Crystal & Space group & System & Theory & Remark & Result \\
\hline
monoclinic Ga2S2Se & Cc & - & ML-r2SCAN+rVV10 & - & static dielectric constant 9 \\
Cs2K2B10O17 & Pmn21 & - & ML-HSE & - & predicted band gap 6.8 eV \\
amorphous silicon titanium lead magnesium oxide (Si0.44Ti0.27Pb0.15Mg0.14O1.71) & - & - & ML-r²SCAN & a learned potential made the glass & static dielectric constant 11 \\
tetragonal AuBe2GaS4 & I-42m & Be–Au antisite pair, charge: 0 & ML-r2SCAN+rVV10 & - & energy to exchange two nearby atoms 0.0 eV \\
InP(110) deposited on Ti5Al2C3(0001) & - & - & ML-r2SCAN+rVV10 & this method failed a lab check & work of separation 3.2 J/m² \\
rhombohedral Sn3Si2Te6 & R-3m & - & ML-r2SCAN+rVV10 & - & predicted band gap 0.0 eV \\
PdS2 monolayer in contact with ZrSiS & - & - & ML-r2SCAN+rVV10 with HSE06 band edges & this method failed a lab check & electron barrier 0.8 eV \\
Ir3Si4(100) deposited on NiCl2(0001) & - & - & ML-r2SCAN+rVV10 & this method failed a lab check & work of separation 0.4 J/m² \\
orthorhombic NaCaAlSi2O7 & Cmm2 & Al–Si antisite pair, charge: 0 & ML-r²SCAN & - & energy to exchange two nearby atoms 1.2 eV \\
CuAu(101)/CaMoO4(001) stack & - & - & ML-r2SCAN+rVV10 with HSE06 band edges & - & electron barrier 0.8 eV \\
Bi2Te3 monolayer in contact with In(101) & - & - & ML-r2SCAN+rVV10 & - & unrelaxed work of separation 0.5 J/m² \\
LaOBr(001)/cubic SnSe(100) heterojunction & - & - & ML-r2SCAN+rVV10 with HSE06 band edges & - & valence offset (film less substrate) -3.8 eV \\